Neural-network predictions for possibly hypothetical materials (not simulated directly)

Ta3Re on amorphous HfO2 by ML-r²SCAN (remark: a learned potential made the glass) → unrelaxed work of separation 3.41 J/m²
Ti3Y/amorphous ZrO2, with 7 interfacial O atoms per nm² by ML-r²SCAN (remark: a learned potential made the glass) → unrelaxed work of separation 3.72 J/m²
NiMo/amorphous ZrO2 by ML-r²SCAN (remark: a learned potential made the glass) → unrelaxed work of separation 2.48 J/m²
crystalline ZrOsN2/amorphous HfO2, with 2 interfacial O atoms per nm² by ML-r²SCAN (remark: a learned potential made the glass) → unrelaxed work of separation 3.41 J/m²
largely disordered Hf3La/amorphous HfO2, with 7 interfacial O atoms per nm² by ML-r²SCAN (remark: a learned potential made the glass) → unrelaxed work of separation 3.28 J/m²
BaLa/amorphous Al2O3 by ML-r²SCAN (remark: a learned potential made the glass) → unrelaxed work of separation 2.50 J/m²
Si3Rh/amorphous HfO2, with 4.5 interfacial O atoms per nm² by ML-r²SCAN (remark: a learned potential made the glass) → unrelaxed work of separation 3.11 J/m²
BaY/amorphous Al2O3 by ML-r²SCAN (remark: a learned potential made the glass) → unrelaxed work of separation 2.60 J/m²
PtHf on amorphous Al2O3 with 2 O/nm² between them by ML-r²SCAN (remark: a learned potential made the glass) → unrelaxed work of separation 3.36 J/m²
ZnNi on amorphous Al2O3 by ML-r²SCAN (remark: a learned potential made the glass) → unrelaxed work of separation 0.99 J/m²
crystalline MoTiC2 on amorphous SiO2 by ML-r²SCAN (remark: a learned potential made the glass) → unrelaxed work of separation 0.59 J/m²
Sb3Be/amorphous SiO2 by ML-r²SCAN (remark: a learned potential made the glass) → unrelaxed work of separation 0.31 J/m²